Estimates from a network trained on simulations for real and hypothetical materials (not first-principles results):

Calculations on Co2 F8 Ra1 Sr1 (Cmc2₁) with ML-PBEsol+U yield an εs of 10.3. Calculations on Na2CdSnO4 (I-4) with ML-r2SCAN meta-GGA yield an εs of 6.6.